Learned estimates of DFT results for known or invented materials.

ML-r²SCAN+rVV10 run on Ge10H8Cl2N2S2Sn [C2/c, no. 15] finished: mh* = 1.55 m_e
ML-r²SCAN+U run on Cu3In4(AsO4)6 [P-1] finished: B0 = 94 GPa
ML-r²SCAN+rVV10 with HSE06 band edges run on AgAlGeTe4 [I-4, no. 82], germanium-on-aluminum antisite, in the growth environment that most promotes this defect (remark: further charges may be stable) finished: defect formation energy at mid-gap = 0.50 eV
ML-r²SCAN+rVV10 with HSE06 band edges run on KSmSiS4 [P212121, no. 19], vacancy on the sulfur sublattice (remark: further charges may be stable; 4f levels left out) finished: (0/+) charge transition level above the VBM = 1.52 eV
ML-GW (G₀W₀@r²SCAN) run on Eu3In3N2O2F20 [P-1] finished: predicted band gap = 4.31 eV
ML-hybrid DFT (HSE06) run on NaGaI4 [P21/c, no. 14] finished: high-frequency dielectric constant ε∞ = 3.71
ML-DFT (r2SCAN) run on ZnWI2O8 [P21, no. 4], pair of Zn_I and I_Zn antisite defects, charge: 0 finished: ΔE for site exchange of a nearby atom pair = 2.00 eV
ML-DFT (r2SCAN) run on dizirconium silicide deposited on AlGaAs2(110) finished: specific interface energy γi = 0.56 J m-2